Properties predicted by machine learning for real and hypothetical materials (not first-principles results)

ML-r2SCAN+U run on orthorhombic RbMgMoF6 (space group Imma) finished: conduction-band effective mass = 0.91 m_0
ML-r²SCAN run on monoclinic MgCu3S5O12 (space group P2_1/m) finished: conduction-band effective mass = 10.1 m_0
ML-r²SCAN run on tetragonal NaTlGa2Te3 (space group P422) finished: conduction-band effective mass = 0.32 m_0
ML-r²SCAN run on tetragonal La3Ta2N5S2 (space group I4/mmm) finished: conduction-band effective mass = 0.251 m_0
ML-r2SCAN+U+rVV10 run on orthorhombic CuCoBrCl3 (space group Cmme) finished: conduction-band effective mass = 6.6 m_0
ML-r2SCAN+U run on monoclinic VMoF8 (space group C2/m) finished: conduction-band effective mass = 9.1 m_0
ML-r²SCAN run on cubic CoAsTe (space group P2_13) finished: conduction-band effective mass = 2.07 m_0
ML-r²SCAN run on tetragonal Sb9O21(AsO4) (space group I-4) finished: conduction-band effective mass = 0.32 m_0
ML-r2SCAN+rVV10 run on monoclinic Sr2SnS5 (space group P2_1/c) finished: conduction-band effective mass = 1.16 m_0
ML-r2SCAN+rVV10 run on monoclinic C10H4N2O4 (space group P2_1/c) finished: conduction-band effective mass = 4.8 m_0
ML-r²SCAN run on triclinic Ca3Sb4SBr2O11 (space group P-1) finished: conduction-band effective mass = 0.78 m_0
ML-r2SCAN+U run on rhombohedral CaNiO3 (space group R-3) finished: conduction-band effective mass = 5.5 m_0